Estimated by a model fitted to DFT

With ML-estimated r2SCAN+rVV10, we obtain for Pm-3m PrCd(100) on Pm-3m FeRh(110) a work of separation W_sep of 2.8 J m-2. Calculations on Pm-3m Ni3Ge(111) on Fm-3m Th(100) with ML-estimated r2SCAN+rVV10 yield a work of separation W_sep of 3.32 J m-2. With ML-estimated r2SCAN+rVV10, we obtain for the TiTc (111)/LiGa (111) interface a work of separation W_sep of 3.25 J m-2. With ML-estimated r2SCAN+rVV10, we obtain for the Ag₂ZnSnS₄ (103)/HoNiSb (110) interface a work of separation W_sep of 1.61 J m-2. Calculations on the LaZn (110)/Ti₃B₄ (001) interface with ML-estimated r2SCAN+rVV10 yield a work of separation W_sep of 2.52 J m-2. Calculations on the fcc Co (111)/La₂Pd₂O₅ (100) interface with ML-estimated r2SCAN+rVV10 (remark: this method failed a lab check: work of separation) yield a work of separation W_sep of 1.46 J m-2. With ML-estimated r2SCAN+rVV10, we obtain for the Nb₅Si₃ (100)/PtS (001) interface (remark: this method failed a lab check: work of separation) a work of separation W_sep of 3.62 J m-2. With ML-estimated r2SCAN+rVV10, we obtain for YF₃ (001) (β-YF3 type) with a Ba (110) overlayer (remark: this method failed a lab check: a work of adhesion's change between two substrates) a work of separation W_sep of 0.84 J m-2. Calculations on Pm-3m TmTl(111) on P63/mcm Ta5N6(0001) with ML-estimated r2SCAN+rVV10 yield a work of separation W_sep of 3.2 J m-2. Calculations on the Cu (111)/YCuS₂ (001) interface with ML-estimated r2SCAN+rVV10 (remark: this method failed a lab check: work of separation) yield a work of separation W_sep of 0.87 J m-2. With ML-estimated r2SCAN+rVV10, we obtain for the PdGe (111)/Tm₂O₂S (0001) interface (remark: this method failed a lab check: work of separation) a work of separation W_sep of 1.27 J m-2. With ML-estimated r2SCAN+rVV10, we obtain for Pa-3 PdSb2(100) on P6/mmm VB2(10-12) a work of separation W_sep of 2.37 J m-2. Calculations on the ZrRh₃ (111)/CrSb (0001) interface with ML-estimated r2SCAN+rVV10 yield a work of separation W_sep of 3.21 J m-2. Calculations on the Ru₇B₃ (101̄0)/hexagonal La (0001) interface with ML-estimated r2SCAN+rVV10 yield a work of separation W_sep of 3.99 J m-2. With ML-estimated r2SCAN+rVV10, we obtain for the Ga (111)/KI (110) interface (remark: this method failed a lab check: work of separation) a work of separation W_sep of 0.38 J m-2. With ML-estimated r2SCAN+rVV10, we obtain for the ScSi (001)/YNi₂ (100) interface a work of separation W_sep of 2.82 J m-2. Calculations on the Ag (111)/PbSb₂O₆ (112̄0) interface with ML-estimated r2SCAN+rVV10 (remark: this method failed a lab check: work of separation) yield a work of separation W_sep of 1.11 J m-2. Calculations on the Y₅Ge₃ (101̄0)/SrMg (100) interface with ML-estimated r2SCAN+rVV10 yield a work of separation W_sep of 1.76 J m-2. Calculations on the VIr₃ (111)/Pt (100) interface with ML-estimated r2SCAN+rVV10 yield a work of separation W_sep of 4.87 J m-2. With ML-estimated r2SCAN+rVV10, we obtain for the Ta₂GaC (0001)/MgPSe₃ (0001) interface (remark: this method failed a lab check: work of separation) a work of separation W_sep of 3.61 J m-2. With ML-estimated r2SCAN+rVV10, we obtain for the Sc₂O₂S (0001)/ScCl₃ (0001) interface a work of separation W_sep of 0.29 J m-2. With ML-estimated r2SCAN+rVV10, we obtain for the CrO₂ (110)/Ru (101̄1) interface a work of separation W_sep of 2.36 J m-2. Calculations on Fm-3m LaP(100) on Fm-3m CoO(100) with ML-estimated r2SCAN+rVV10 yield a work of separation W_sep of 1.02 J m-2. With ML-estimated r2SCAN+rVV10, we obtain for the TaNi₃ (100)/Cr₂O₃ (0001) interface (remark: this method failed a lab check: work of separation) a work of separation W_sep of 2.73 J m-2.